Formula, Functional, Energy per unit area to separate the interface into unrelaxed slabs [J/m2]
monolayer α-In2Se3 (tetrahedral In down) on RuO2(110), ML-r2SCAN+rVV10, 0.4
ML Bi₂Te₃/Os (0001) interface, ML-r2SCAN+rVV10, 1.9
ML α-In₂Se₃ (tetrahedral In down)/PtTe₂ interface, ML-r2SCAN+rVV10, 0.3
ML PtS₂/Mo (110) interface, ML-r2SCAN+rVV10, 2.3
ML α-In₂Se₃ (octahedral In down)/Hf (101̄0) interface, ML-r2SCAN+rVV10, 6.1
ML HfS₂/Ag (110) interface, ML-r2SCAN+rVV10, 0.8
monolayer SnO on Pt(110), ML-r2SCAN+rVV10, 3.0
ML α-In₂Se₃ (tetrahedral In down)/Ru (0001) interface, ML-r2SCAN+rVV10, 2.2
ML ZrS₂/Co (0001) interface, ML-r2SCAN+rVV10, 1.4
ML PbI₂/Au (111) interface, ML-r2SCAN+rVV10, 0.4
monolayer SnS on AuIn2(111), ML-r2SCAN+rVV10, 0.6
ML SnSe₂/IrO₂ (110) interface, ML-r2SCAN+rVV10, 0.7